Estimated by a model fitted to DFT

{"formula": "P42/mnm RuIn3(101) grown on Fm-3m SrCl2(110)", "xc": "estimated r²SCAN+rVV10", "work of separation per unit area [J m⁻²]": 0.56}
{"formula": "Fm-3m Pt(100) grown on I-42d AgGaSe2(101)", "xc": "estimated r²SCAN+rVV10", "remark": "this method failed a lab check: work of separation", "work of separation per unit area [J m⁻²]": 2.19}
{"formula": "Pm-3m LaZn(111) grown on P3112 V6C5(0001)", "xc": "estimated r²SCAN+rVV10", "work of separation per unit area [J m⁻²]": 3.25}
{"formula": "P21212 Pd7Se4(010) grown on P4/nmm CuMnAs(001)", "xc": "estimated r²SCAN+rVV10", "work of separation per unit area [J m⁻²]": 2.66}
{"formula": "Fd-3m YNi2(100) on Cmmm Ta5B6(010)", "xc": "estimated r²SCAN+rVV10", "work of separation per unit area [J m⁻²]": 4.87}
{"formula": "P6/mmm TiB2(0001) grown on Fm-3m CoSi2(110)", "xc": "estimated r²SCAN+rVV10", "work of separation per unit area [J m⁻²]": 5.15}
{"formula": "Fm-3m TiC(100) grown on Pm-3m CsAu(110)", "xc": "estimated r²SCAN+rVV10", "remark": "this method failed a lab check: work of separation", "work of separation per unit area [J m⁻²]": 0.67}
{"formula": "Im-3m Cr(100) on R-3m KLaO2(10-14)", "xc": "estimated r²SCAN+rVV10", "remark": "this method failed a lab check: work of separation", "work of separation per unit area [J m⁻²]": 0.71}
{"formula": "Fm-3m ZrN(100) on I41/amd YSi2(001)", "xc": "estimated r²SCAN+rVV10", "work of separation per unit area [J m⁻²]": 1.86}
{"formula": "Pnma IrGe(001) grown on I-42d MgGeP2(100)", "xc": "estimated r²SCAN+rVV10", "remark": "this method failed a lab check: work of separation", "work of separation per unit area [J m⁻²]": 1.97}
{"formula": "P6422 TaSi2(10-11) grown on Fm-3m La(100)", "xc": "estimated r²SCAN+rVV10", "work of separation per unit area [J m⁻²]": 3}
{"formula": "P63/mmc Ti3SiC2(0001) grown on Im-3m Mo(100)", "xc": "estimated r²SCAN+rVV10", "work of separation per unit area [J m⁻²]": 5.53}